| Compound | Space group | Method | ΔE_f [eV per atom] |
|---|---|---|---|
| C4H12FeN10S4 | P-1, no. 2 | ML-r²SCAN+rVV10 | -0.11 |